Estimates from a network trained on simulations for real and hypothetical materials (not simulated directly)

At the ML-DFT (r2SCAN) level, ZrB<sub>2</sub>/GaSb(110) shows a specific interface energy γ<sub>i</sub> of 1.76 J/m2. At the ML-DFT (r2SCAN) level, W/diamond(100) shows a specific interface energy γ<sub>i</sub> of 4.42 J/m2. According to ML-DFT (r2SCAN), the point defect Vac<sub>Cu</sub><sup>×</sup> in CuAsSb [Pnma, no. 62] (in the copper-rich limit) has a defect formation enthalpy ΔH<sub>f</sub> of 0.36 eV. At the ML-DFT (r2SCAN) level, the (10-1) surface of CH<sub>3</sub>OSCl [P2<sub>1</sub>/c, no. 14] shows an ionization potential of 6.36 eV. At the ML-DFT (r2SCAN) level, the (221) surface of CoCuAl<sub>2</sub> [Cmme, no. 67] shows a WF of 4.69 eV. According to ML-DFT (r2SCAN), CaScO(BO<sub>3</sub>) [Pnma, no. 62] has a m<sub>e</sub>* of 2.68 m0. According to ML-r2SCAN+rVV10, the molybdite-structured MoO<sub>3</sub>(100)/Os(0001) interface (remark: this method failed a lab check) has a work of separation of 1.10 J/m2. At the ML-r2SCAN+D3 level, non-crystalline arsenic-antimony-tellurium-selenium (25 at.% As, 22 at.% Sb, 13 at.% Te and 40 at.% Se) (remark: a learned potential made the glass) shows a formation energy of -0.05 eV per atom. At the ML-DFT (r2SCAN) level, the (101) surface of FePd<sub>8</sub>Ag<sub>2</sub> [C2/m, no. 12] shows a WF of 4.79 eV. At the ML-DFT (r2SCAN) level, the (100) surface of AgBi<sub>3</sub>O<sub>2</sub>(PO<sub>4</sub>)<sub>2</sub> [P1, no. 1] shows a surface energy γ of 0.52 J/m2. At the ML-r2SCAN+rVV10 level, Mg<sub>7</sub>TeBr<sub>12</sub> [Pnna, no. 52] shows a shear modulus of elasticity of 17.4 GPa. According to ML-r2SCAN+rVV10, HfZrMnRuN [Cmc2<sub>1</sub>, no. 36] has a plasma frequency of 2.30 eV. According to an ML model of the study of adsorption in HSE06 (starting from r2SCAN's structures), the (210) surface of Li<sub>2</sub>Pd<sub>5</sub>Bi [Pbam, no. 55] has a HSE06 adsorption energy of O of 1.02 eV. According to ML-r2SCAN+rVV10, the Ag(110)–monolayer arsenene interface has an unrelaxed work of separation W<sub>sep</sub> of 0.84 J/m2. According to ML-DFT (r2SCAN), La<sub>3</sub>NbZn<sub>8</sub> [R3m, no. 160] has a plasma frequency of 2.47 eV. At the ML-r2SCAN+D4 level, CuC3O3H4Cl [P-1] shows a shear modulus of elasticity of 8.6 GPa.